According to ML-r²SCAN+U+rVV10, tetragonal SrCoCl4 (No. 141) has an energy offset ΔE to the next same-spin valence band of 0.005 eV. At the ML-r²SCAN+U level, triclinic NiBi2(PO4)3 (No. 2) shows an energy offset ΔE to the next same-spin valence band of 0.045 eV. At the ML-r²SCAN+U level, cubic Ta2Zn4GaFeO12 (No. 225) shows an energy offset ΔE to the next same-spin valence band of 0.004 eV. According to ML-r²SCAN+rVV10, triclinic Cs2Np2ZrS6 (No. 2) has an energy offset ΔE to the next same-spin valence band of 0.023 eV. At the ML-r2SCAN meta-GGA level, BaLaZnRuO6 (P1) shows an energy offset ΔE to the next same-spin valence band of 0.027 eV. At the ML-r²SCAN+U level, orthorhombic NaCoMnO4 (No. 74) shows an energy offset ΔE to the next same-spin valence band of 0.061 eV. According to ML-r²SCAN+U, BaLaMnSbO6 (Pc) has an energy offset ΔE to the next same-spin valence band of 0.006 eV. At the ML-r²SCAN+U level, monoclinic MnGeCl4 (No. 15) shows an energy offset ΔE to the next same-spin valence band of 0.030 eV. At the ML-r²SCAN+U level, Mg4Mn3Nb2S2O16 (Pnma) shows an energy offset ΔE to the next same-spin valence band of 0.002 eV. According to ML-r²SCAN+U+rVV10, Cs9Li9MnCd6Br32 (P-3m1) has an energy offset ΔE to the next same-spin valence band of 0.031 eV. At the ML-r²SCAN+rVV10 level, monoclinic SH7CuN9 (No. 15) shows an energy offset ΔE to the next same-spin valence band of 0.012 eV. According to ML-r²SCAN+U, monoclinic AgIr(SO4)2 (No. 12) has an energy offset ΔE to the next same-spin valence band of 0.181 eV. At the ML-r²SCAN+U level, triclinic CuOs2F12 (No. 2) shows an energy offset ΔE to the next same-spin valence band of 0.031 eV. According to ML-r²SCAN+U, tetragonal In3CrF6 (No. 128) has an energy offset ΔE to the next same-spin valence band of 0.025 eV. According to ML-r²SCAN+U+rVV10, monoclinic MnSnCl4 (No. 12) has an energy offset ΔE to the next same-spin valence band of 0.283 eV. According to ML-r²SCAN+U+rVV10, V3TeBr7 (Cm) has an energy offset ΔE to the next same-spin valence band of 0.023 eV. At the ML-r²SCAN+U level, trigonal Nb3Cu2Sn3O16 (No. 152) shows an energy offset ΔE to the next same-spin valence band of 0.091 eV. At the ML-r²SCAN+U level, monoclinic Ca2CrSbO6 (No. 11) shows an energy offset ΔE to the next same-spin valence band of 0.019 eV. At the ML-r²SCAN+rVV10 level, monoclinic Cs2KUSe4 (No. 10) shows an energy offset ΔE to the next same-spin valence band of 0.162 eV. According to ML-r²SCAN+U, monoclinic SrLa3NiCoO8 (No. 6) has an energy offset ΔE to the next same-spin valence band of 0.182 eV. According to ML-r²SCAN+rVV10, orthorhombic AcMnInS3 (No. 63) has an energy offset ΔE to the next same-spin valence band of 0.114 eV. According to ML-r²SCAN+U, monoclinic K2Mn2O3 (No. 14) has an energy offset ΔE to the next same-spin valence band of 0.005 eV. According to ML-r2SCAN meta-GGA, triclinic Sc6MnGe2S14 (No. 1) has an energy offset ΔE to the next same-spin valence band of 0.062 eV. According to ML-r²SCAN+U+rVV10, Y3Mn2C3I2Br14 (C2/m) has an energy offset ΔE to the next same-spin valence band of 0.038 eV.